# Properties predicted by machine learning for known or invented materials

ML-r²SCAN run on bismuth tetroxide in C2/m, #12, T/K = 300 finished: isotopically pure lattice thermal conductivity = 4.4 W/(m K)
ML-r²SCAN run on Ca3Sm4Ho6Pd3O21 in P-1, #2, T/K = 300 finished: isotopically pure lattice thermal conductivity = 2.74 W/(m K)
ML-r2SCAN+rVV10 run on Ca3TeS2 in P-3m1, #164, T/K = 300 finished: isotopically pure lattice thermal conductivity = 6.2 W/(m K)
ML-r2SCAN+rVV10 run on TlCuSe4 in I212121, at 300 K finished: isotopically pure lattice thermal conductivity = 0.43 W/(m K)
ML-r2SCAN+rVV10 run on Mg2SeS in P4/mmm, #123 finished: mean lattice thermal conductivity with one isotope of each element at 300 K by the Boltzmann equation in r2SCAN = 9.0 W/(m K)
ML-r²SCAN run on Ra2CaSc2O6 in I4/mmm, #139, T/K = 300 finished: isotopically pure lattice thermal conductivity = 4.0 W/(m K)
ML-r²SCAN run on Yb3Nb4B5O22 in R-3m, #166, T/K = 300 finished: isotopically pure lattice thermal conductivity = 4.0 W/(m K)
ML-r²SCAN run on Ge7Bi4IrPbO24 in Pmc2_1, #26 finished: mean lattice thermal conductivity with one isotope of each element at 300 K by the Boltzmann equation in r2SCAN = 2.09 W/(m K)